Estimated by a model fitted to DFT

YNiSb(110)/AlGaAs2(100) [zincblende (110)] interface
functional: surrogate r²SCAN+rVV10
work of separation: 1.46 J/m²

LaZn5(0001)/Cr3C(010) interface
functional: surrogate r²SCAN+rVV10
work of separation: 4.37 J/m²

Pm-3m YMg(110) on Pm-3n Cr3Si(110)
functional: surrogate r²SCAN+rVV10
work of separation: 3.2 J/m²

Pd2B(110)/Ac(111) interface
functional: surrogate r²SCAN+rVV10
work of separation: 2.9 J/m²

Pm-3m HoHg(100) on Fm-3m Cs2ZrCl6(100)
functional: surrogate r²SCAN+rVV10
remark: this method failed a lab check: work of separation
work of separation: 0.42 J/m²

Al5C3N(0001)/MgPSe3(0001) interface
functional: surrogate r²SCAN+rVV10
work of separation: 0.35 J/m²

HfMo2(100)/TiIr3(110) interface
functional: surrogate r²SCAN+rVV10
work of separation: 6.12 J/m²

V3Si(110)/NbTe4(100) interface
functional: surrogate r²SCAN+rVV10
work of separation: 2.89 J/m²

Pd(111)/Hf3AlN(021) interface
functional: surrogate r²SCAN+rVV10
work of separation: 5.17 J/m²

Pt3Si(110)/SrSi6N8(010) interface
functional: surrogate r²SCAN+rVV10
remark: this method failed a lab check: work of separation
work of separation: 2.57 J/m²

CoGa3(111)/TmTl(111) interface
functional: surrogate r²SCAN+rVV10
work of separation: 2.46 J/m²

Bi(0001)/Cu(110) interface
functional: surrogate r²SCAN+rVV10
work of separation: 1.2 J/m²

Fm-3m DyH2(111) on P6/mmm TaB2(0001)
functional: surrogate r²SCAN+rVV10
work of separation: 3.36 J/m²

DyH2(111)/BaSe3(100) interface
functional: surrogate r²SCAN+rVV10
remark: this method failed a lab check: work of separation
work of separation: 1.52 J/m²

P-6m2 MoP(10-10) on P-4m2 Si3Ge(112) [diamond structure (110)]
functional: surrogate r²SCAN+rVV10
remark: this method failed a lab check: work of separation
work of separation: 2.08 J/m²

HfTe2(0001)/rhombohedral MoS2(0001) interface
functional: surrogate r²SCAN+rVV10
remark: this method failed a lab check: work of separation
work of separation: 0.3 J/m²

Fm-3m KF(100) on I-43m Li3NbO4(100)
functional: surrogate r²SCAN+rVV10
work of separation: 0.46 J/m²

Fm-3m ErSb(100) on I4/mmm Bi2O2Se(101)
functional: surrogate r²SCAN+rVV10
remark: this method failed a lab check: work of separation
work of separation: 0.84 J/m²

YGe(111)/SrF2(111) interface
functional: surrogate r²SCAN+rVV10
remark: this method failed a lab check: work of separation
work of separation: 0.76 J/m²

VRh3(110)/Ti5Si3(10-10) interface
functional: surrogate r²SCAN+rVV10
work of separation: 5.64 J/m²

CoSn(0001)/MnTiO3(0001) interface
functional: surrogate r²SCAN+rVV10
remark: this method failed a lab check: work of separation
work of separation: 1.54 J/m²

TaTe4(110)/V3S(100) interface
functional: surrogate r²SCAN+rVV10
work of separation: 2.12 J/m²

P-3m1 SnS2(0001) on P-3m1 CaMg2As2(0001)
functional: surrogate r²SCAN+rVV10
work of separation: 0.56 J/m²

KAlF4(001)/K2PtS2(001) interface
functional: surrogate r²SCAN+rVV10
work of separation: 0.77 J/m²

Ac(110)/CuAu(110) interface
functional: surrogate r²SCAN+rVV10
work of separation: 2.71 J/m²

ZrN(100)/Ta2N(10-10) interface
functional: surrogate r²SCAN+rVV10
work of separation: 2.95 J/m²

CoGe2(110)/Sr3Sn2O7(100) interface
functional: surrogate r²SCAN+rVV10
remark: this method failed a lab check: work of separation
work of separation: 1.39 J/m²

P-3m1 MgBe2N2(10-11) on P4/nmm NdOBr(001)
functional: surrogate r²SCAN+rVV10
work of separation: 0.32 J/m²

La2O2S(0001)/SrF2(111) interface
functional: surrogate r²SCAN+rVV10
work of separation: 1.31 J/m²

NiSb(10-10)/Ta2AlC(0001) interface
functional: surrogate r²SCAN+rVV10
work of separation: 3.14 J/m²

Pnma TiSi(210) on P63/mcm Ti5Si3(10-10)
functional: surrogate r²SCAN+rVV10
work of separation: 3.35 J/m²

Ni3Sn4(001)/VP(10-10) interface
functional: surrogate r²SCAN+rVV10
work of separation: 1.88 J/m²